# A fitted model's guesses for materials that may not exist

melt-quenched amorphous Nb2O5-SiO2-Y2O3 (40.6 mol% Nb2O5 and 4.3 mol% Y2O3, balance SiO2) was studied in ML-r²SCAN with HSE06's shift (remark: a learned potential made the glass; this method failed a lab check), where its predicted optical band gap Eg from the Tauc plot equals 4.45 eV.
tetragonal Na₇Li₄Al₃F₂₀ (space group I4/mmm) was studied in ML-r2SCAN meta-GGA, where its hole mass equals 10.0 m0.
Within ML-r²SCAN+rVV10 with HSE06 band edges, 1L MoSe₂ supported on NbS₂ (remark: this method failed a lab check) is found to have an electron barrier height of 1.76 eV.
A neutral Te-site vacancy in orthorhombic Cs₂BaAl₂Cu₆Te₁₀ (space group Pnma) (Te-rich) was studied in ML-r²SCAN+rVV10, where its defect formation energy equals 1.60 eV.